Machine-learning estimates, not calculations

tetragonal CrO2 (100)/cubic NaBr (100) | surrogate r2SCAN+rVV10 (remark: this method failed a lab check: work of separation) | work of separation 0.4 J/m²
TiAl3-type NbGa3 (001)/tetragonal Sn (110) | surrogate r2SCAN+rVV10 | work of separation 1.9 J/m²
Im-3m Fe(110) on P42/mnm SnO2(110) | surrogate r2SCAN+rVV10 (remark: this method failed a lab check: work of separation) | work of separation 2.2 J/m²